Estimated by a model fitted to DFT

We ran surrogate HSE06 hybrid DFT on a Mn–W defect pair (Mn$_\text{i}$–W$_\text{Hf}$) in ferroelectric orthorhombic hafnia and found that its E$_{bind}$ for W$_\text{Hf}^{0}$ + Mn$_\text{i}^{-}$ → (W$_\text{Hf}$-Mn$_\text{i}$)$^{-}$ (energy cost of separating the pair) is 0.86 eV.
We ran ML-HSE06 hybrid DFT on a Na–Hf defect pair (Na$_\text{Mg}$–Hf$_\text{Mg}$) in magnesia (Fm$\bar{3}$m, No. 225) and found that its E$_{bind}$ for Fermi level at the conduction band minimum (energy cost of separating the pair) is 0.18 eV.
We ran ML-HSE06 hybrid DFT on a Sn–Si defect pair (Sn$_\text{Al}$–Si$_\text{Al}$) in w-aluminum nitride and found that its E$_{bind}$ for Fermi level in the middle of the gap (energy cost of separating the pair) is -0.5 eV.
We ran ML-HSE06 hybrid DFT on a Mn–I defect pair (Mn$_\text{i}$–I$_\text{O}$) in sinoite (disilicon dinitride oxide) and found that its E$_{bind}$ for Fermi level at the conduction band minimum (energy cost of separating the pair) is -0.13 eV.